Learned estimates of DFT results for real and hypothetical materials (not calculations):

ML-r²SCAN+D3 run on amorphous Ge0.18Sb0.06Te0.76 (remark: a learned potential made the glass) finished: predicted E_gap (excl. tail states) = 0.91 eV
ML-r²SCAN+D3 run on amorphous Ge0.32As0.07Se0.61 (remark: a learned potential made the glass) finished: predicted E_gap (excl. tail states) = 1.61 eV
ML-r²SCAN+D3 run on amorphous Si25Sb20S50Se5 (remark: a learned potential made the glass) finished: predicted E_gap (excl. tail states) = 2.05 eV
ML-hybrid DFT (HSE06) run on a-(SiO2)0.56(SrO)0.341(Al2O3)0.099 (remark: a learned potential made the glass) finished: predicted gap with tail states = 5.42 eV
ML-hybrid DFT (HSE06) run on amorphous Ga0.06Ge0.15Te0.2S0.59 (remark: a learned potential made the glass) finished: predicted E_gap (excl. tail states) = 2.03 eV
ML-hybrid DFT (HSE06) run on amorphous Ga26Te74 (remark: a learned potential made the glass) finished: predicted E_gap (excl. tail states) = 1.35 eV
ML-hybrid DFT (HSE06) run on amorphous Ge0.74Sr0.15Al0.11O1.795 (remark: a learned potential made the glass) finished: predicted gap with tail states = 4.63 eV
ML-hybrid DFT (HSE06) run on amorphous AlSiScOxNy (Al:Si:Sc = 36:35:29, O:N = 73:27) (remark: a learned potential made the glass) finished: predicted gap with tail states = 4.25 eV